Compound & Functional & Remark & Barrier height ΦBn [eV] \\
\hline
Fm-3m VH2(111) on R-3m MgCN2(01-12) & ML-r2SCAN+rVV10 with HSE06 band edges & this method failed a lab check & 2.6 \\
TiN (100)/tetragonal PbTiO3 (100) interface & ML-r2SCAN+rVV10 with HSE06 band edges & this method failed a lab check & 0.2 \\
Hf5Te4 (100)/AlN (11-20) interface & ML-r2SCAN+rVV10 with HSE06 band edges & this method failed a lab check & 2.5 \\
ZrAl3 (101)/As2O5 (110) interface & ML-r2SCAN+rVV10 with HSE06 band edges & this method failed a lab check & 0.1 \\
PtSe2 (0001)/cubic HfO2 (110) interface, fit 2 & ML-r2SCAN+rVV10 with HSE06 band edges & this method failed a lab check & 3.8 \\
Ta2AlC (0001)/Rb2HgO2 (001) interface & ML-r2SCAN+rVV10 with HSE06 band edges & this method failed a lab check & 2.8 \\
Nb2C (201)/BaHfN2 (001) interface & ML-r2SCAN+rVV10 with HSE06 band edges & this method failed a lab check & 0.0 \\
Fm-3m TiN(100) on I-42d MgGeAs2(100) & ML-r2SCAN+rVV10 with HSE06 band edges & this method failed a lab check & 1.0 \\
Pd7Se4 (010)/hexagonal BN (0001) interface & ML-r2SCAN+rVV10 with HSE06 band edges & this method failed a lab check & 3.1 \\
Pm-3m SrMg(111) on P42/mnm CoF2(100) & ML-r2SCAN+rVV10 with HSE06 band edges & this method failed a lab check & 1.9 \\
Re (10-10)/Bi2S3 (100) interface & ML-r2SCAN+rVV10 with HSE06 band edges & this method failed a lab check & 0.1 \\
P-3m1 Sb2Te(0001) on Cc Cu2SiSe3(010) & ML-r2SCAN+rVV10 with HSE06 band edges & this method failed a lab check & 0.7 \\
ScSi (010)/ZnSnAs2 (101) interface & ML-r2SCAN+rVV10 with HSE06 band edges & this method failed a lab check & 0.2 \\
Mo5Si3 (110)/SrUO4 (01-12) interface & ML-r2SCAN+rVV10 with HSE06 band edges & this method failed a lab check & 0.5 \\
P21/m TaSe3(001) on F-43m GaP(110) & ML-r2SCAN+rVV10 with HSE06 band edges & this method failed a lab check & 1.4 \\
ThIr5 (0001)/InF3 (0001) interface & ML-r2SCAN+rVV10 with HSE06 band edges & this method failed a lab check & 0.5 \\